(SiO2)0.531(HfO2)0.339(Nb2O5)0.13 glass; ML-r²SCAN+rVV10 (remark: a learned potential made the glass); energy of formation from the elements: -3.13 eV/atom
glassy Co78Zr6B9P7; ML-DFT-r2SCAN (remark: a learned potential made the glass); energy of formation from the elements: -0.05 eV/atom
amorphous In77Zn16Al7 oxide; ML-r²SCAN+rVV10 (remark: a learned potential made the glass); energy of formation from the elements: -1.85 eV/atom
Ta77Ni20O3 glass (density 2.504 g/cm³); ML-r²SCAN+rVV10 (remark: a learned potential made the glass); energy of formation from the elements: 0.12 eV/atom
Ga28Ge15Se57 glass; ML-r²SCAN+rVV10 (remark: a learned potential made the glass); energy of formation from the elements: -0.45 eV/atom
Ge37P8Se15S40 glass; ML-r²SCAN+rVV10 (remark: a learned potential made the glass); energy of formation from the elements: -0.17 eV/atom
(ZrO2)0.65(PbO)0.35 glass; ML-r²SCAN+rVV10 (remark: a learned potential made the glass); energy of formation from the elements: -2.99 eV/atom
glassy Fe69B13P18; ML-DFT-r2SCAN (remark: a learned potential made the glass); energy of formation from the elements: -0.10 eV/atom
glassy Fe73Ti18P9; ML-DFT-r2SCAN (remark: a learned potential made the glass); energy of formation from the elements: -0.09 eV/atom
glassy Mn40Co29B31; ML-DFT-r2SCAN (remark: a learned potential made the glass); energy of formation from the elements: -0.07 eV/atom
amorphous La47As20In14S19; ML-r²SCAN+rVV10 (remark: a learned potential made the glass); energy of formation from the elements: -1.38 eV/atom
amorphous Y2O3–CaO (69.5 mol% Y2O3, 30.5 mol% CaO); ML-r²SCAN+rVV10 (remark: a learned potential made the glass); energy of formation from the elements: -3.66 eV/atom
amorphous Si49Ge23B15Zn13 oxide; ML-r²SCAN+rVV10 (remark: a learned potential made the glass); energy of formation from the elements: -2.45 eV/atom
Ti13As12Se75 glass; ML-r²SCAN+rVV10 (remark: a learned potential made the glass); energy of formation from the elements: -0.28 eV/atom
amorphous Sn14Sr16Si33S37; ML-r²SCAN+rVV10 (remark: a learned potential made the glass); energy of formation from the elements: -0.76 eV/atom
(Bi2O3)0.695(ZrO2)0.305 glass; ML-r²SCAN+rVV10 (remark: a learned potential made the glass); energy of formation from the elements: -1.78 eV/atom
amorphous As65Se15S20; ML-r²SCAN+rVV10 (remark: a learned potential made the glass); energy of formation from the elements: 0.02 eV/atom
Si0.53Sr0.38B0.09O0.959N0.411 glass; ML-r²SCAN+rVV10 (remark: a learned potential made the glass); energy of formation from the elements: -2.52 eV/atom
(SnO2)0.718(Ga2O3)0.176(ZrO2)0.106 glass; ML-r²SCAN+rVV10 (remark: a learned potential made the glass); energy of formation from the elements: -1.98 eV/atom
Si0.69Ti0.16Ba0.1Y0.05O0.805N0.714 glass; ML-r²SCAN+rVV10 (remark: a learned potential made the glass); energy of formation from the elements: -2.20 eV/atom
amorphous Ta66Hf26Ir8; ML-DFT-r2SCAN (remark: a learned potential made the glass); energy of formation from the elements: 0.01 eV/atom
Si0.6Ca0.4O1.204N0.264 glass; ML-r²SCAN+rVV10 (remark: a learned potential made the glass); energy of formation from the elements: -2.81 eV/atom
amorphous Si49Y30Ni21 oxide; ML-r²SCAN+rVV10 (remark: a learned potential made the glass); energy of formation from the elements: -3.10 eV/atom
(MgO)0.63(SnO2)0.37 glass; ML-r²SCAN+rVV10 (remark: a learned potential made the glass); energy of formation from the elements: -2.37 eV/atom
N60H40 glass (density 1.895 g/cm³); ML-r²SCAN+rVV10 (remark: a learned potential made the glass); energy of formation from the elements: -0.14 eV/atom
amorphous Mg76Zr14Ca10 oxide; ML-r²SCAN+rVV10 (remark: a learned potential made the glass); energy of formation from the elements: -3.03 eV/atom
amorphous Al86Sr14 oxynitride with 19% N; ML-r²SCAN+rVV10 (remark: a learned potential made the glass); energy of formation from the elements: -2.85 eV/atom
(ZrO2)0.822(Ta2O5)0.081(SrO)0.097 glass; ML-r²SCAN+rVV10 (remark: a learned potential made the glass); energy of formation from the elements: -3.55 eV/atom
I75H25 glass (at.%, density 2.627 g/cm³); ML-r²SCAN+rVV10 (remark: a learned potential made the glass); energy of formation from the elements: 0.07 eV/atom
amorphous Si52Al48 oxynitride with 26% N; ML-r²SCAN+rVV10 (remark: a learned potential made the glass); energy of formation from the elements: -2.51 eV/atom
amorphous W40B52Hf8; ML-DFT-r2SCAN (remark: a learned potential made the glass); energy of formation from the elements: -0.10 eV/atom
Si0.74Sr0.26O0.816N0.616 glass; ML-r²SCAN+rVV10 (remark: a learned potential made the glass); energy of formation from the elements: -2.23 eV/atom